ML-r2SCAN+rVV10 gives MgTiAs2Se6 (P21/c) a predicted smallest valence-to-conduction band separation at the same k-point of 0.7 eV.

ML-GW (G₀W₀@r2SCAN) predicts that ordered CdTe0.5S0.5 (No. 8) has a predicted smallest valence-to-conduction band separation at the same k-point of 1.7 eV.

ML-HSE06 predicts that NaGaPb2Cl6 (No. 146) has a predicted smallest valence-to-conduction band separation at the same k-point of 4.1 eV.

ML-r2SCAN gives Ag2HgGeS4 (No. 82) a predicted smallest valence-to-conduction band separation at the same k-point of 0.7 eV.